This document contains no calculations or measurements, only machine-learned estimates of what each named method would give. Some random noise has been added.

Density functional theory with surrogate r2SCAN puts the bulk-to-interface transfer energy (dopant energy at the best interface site minus that in the semiconductor) for N occupying one Si site sitting between the RuO2 film and the Si(110) surface (remark: an idealized interface) at -3.3 eV.
Based on surrogate HSE06, the binding energy (drop in energy from two distant neutral defects to one neutral pair) for N at an interstitial site directly beside Fe substituting for Si in Si (Fd-3m) is estimated at 1.41 eV.
In surrogate HSE06, the neutral-interstitial binding energy associated with B at an interstitial site held at the vacancy-centred Sb2V cluster in germanium is 4.8 eV.
Our surrogate HSE06 estimate of the pair binding strength (energy by which the neutral pair lies below its separate neutral constituents) for HfSiO4 (I41/amd) in which a vacancy on the Si sublattice has captured a single Pt interstitial is 10.1 eV.
Property: pair binding strength (energy by which the neutral pair lies below its separate neutral constituents); system: the nearest-neighbour pair of an added S atom on top of the layer and F at a site normally held by Mo in monolayer MoTe2; surrogate HSE06 value: 2.0 eV.
What does surrogate r2SCAN give for the best-site segregation energy of an extra O atom between lattice sites at the interface of Pb on Si(111) (remark: an idealized interface)? -0.70 eV.
If surrogate HSE06 is used for a vacancy left by a missing Al atom immediately neighbouring Sb occupying one N site in wurtzite AlN, the resulting pair binding energy (energy of the isolated neutral defects minus that of the neutral pair) is about 7.9 eV.
The binding energy (neutral pair relative to its separate neutral parts, positive if bound) that surrogate HSE06 assigns to the first-neighbour pair formed by vanadium on the Ge sublattice and the Cr interstitial in germanium is 2.19 eV.
The predicted pair binding energy for the Zn adatom in the first coordination shell of the P_Te substitutional defect in monolayer MoTe2 (remark: all defects neutral), using surrogate HSE06, is about 1.9 eV.
